Provenance: each value below was estimated by a machine-learned model emulating the named method, and none was calculated or measured. Some random noise has been added.

In this work, the interfacial segregation energy for Sb on a host lattice site at the buried interface of Y3Si5-covered Ge(110) (remark: an idealized interface) at the surrogate r2SCAN level is about -1.8 eV.
At the surrogate r2SCAN level, the best-site segregation energy for the Pt2Ge (Fe2P type)/Si(111) heterointerface hosting a single Fe interstitial (remark: an idealized interface) is -1.8 eV.
Property: segregation energy (dopant energy at the best interface site minus that inside the semiconductor); system: Be substituting for Si at the interface between Y5Ge3 (Mn5Si3 type) and Si(001) (remark: an idealized interface); surrogate r2SCAN value: -2.3 eV.
The surrogate r2SCAN functional places the segregation energy (final minus initial energy as the dopant leaves the semiconductor interior for the best interface site) for B on a host lattice site at the interface of Eu (bcc) on SiGe(001) (remark: an idealized interface) at about -0.9 eV.
In the surrogate r2SCAN description of the Hf interstitial at the junction of V3Si and Si(110) (remark: an idealized interface), the interface segregation energy (lowest-energy interface site minus semiconductor bulk site) is -2.3 eV.
We report the surrogate r2SCAN interfacial segregation energy for one Ti atom in an interstitial position at the junction of Au and Si(111) (remark: an idealized interface) as -1.7 eV.
In surrogate r2SCAN, the dopant segregation energy (best interface site relative to the semiconductor interior, negative if the interface is preferred) associated with substitutional P on the Si site at the Si(001) face beneath a layer of Y2In (remark: an idealized interface) is -1.3 eV.
The interface segregation energy (referenced to the dopant inside the semiconductor, negative if the best interface site attracts it) for the Nb interstitial at the junction of Gd5Si3 (relaxed from COD 1533596) and Si(111) (remark: an idealized interface), according to surrogate r2SCAN, is -2.0 eV.
The best-site segregation energy (interface minus semiconductor interior) that surrogate r2SCAN assigns to the Na_i defect at the buried interface of ZrW2-covered Si(110) (remark: an idealized interface) is -1.9 eV.
If you need the best-site segregation energy for a single Ge atom replacing Si at the interface of Zn on Si(111) (remark: an idealized interface), surrogate r2SCAN gives -0.7 eV.
Turning to the Co interstitial at an interface site in the Hf5Ge3/Si(001) stack (remark: an idealized interface), the surrogate r2SCAN best-site segregation energy amounts to -2.20 eV.
Note that the surrogate r2SCAN segregation energy per atom (most stable interface position minus a position inside the semiconductor) for N at a site normally held by Si located at the Si(110)/ScAg boundary (remark: an idealized interface) is -2.83 eV.
When B at a site normally held by Si at the buried interface of Na (bcc)-covered SiGe(001) (remark: an idealized interface) is treated with surrogate r2SCAN, the interface segregation energy (lowest-energy interface site minus semiconductor bulk site) is 0.2 eV.
The segregation energy for the Ta_i defect at the plane of contact between amorphous Dy2O3 and SiGe(001) (remark: an idealized interface; a learned potential made the glass), according to surrogate r2SCAN, is about -7.67 eV.
Checked the surrogate r2SCAN minimum segregation energy (interface minus semiconductor interior, at the most favourable site) for a single P atom replacing Ge at the interface of La5Si3 on Ge(111) (remark: an idealized interface) and got -1.2 eV.
The surrogate r2SCAN functional places the segregation energy (negative when the best interface site is more stable than a site inside the semiconductor) for the Li interstitial placed at the CaSi-on-Ge(001) interface (remark: an idealized interface) at -0.3 eV.
In surrogate r2SCAN, the segregation energy (minimum dopant energy over interface sites minus its energy within the semiconductor) associated with the Fe interstitial at the interface of Si(110) with an overlayer of ErSi (CrB type) (remark: an idealized interface) is about -2.33 eV.
